Surrogate-model predictions

Ru5Si3(100)/PaAs2(001) was studied in ML-r2SCAN+rVV10, where its work of separation per unit area equals 3.19 J/m2.

NbB2(10-11)/InTaO4(110) was studied in ML-r2SCAN+rVV10 (remark: this method failed a lab check: work of separation), where its work of separation per unit area equals 1.46 J/m2.

Within ML-r2SCAN+rVV10, cubic SrZrO3(110)/rhombohedral CuAlO2(01-12) is found to have a work of separation per unit area of 1.6 J/m2.

Within ML-r2SCAN+rVV10, SnSe(100) (Pnma)/ZnF2(101) is found to have a work of separation per unit area of 0.4 J/m2.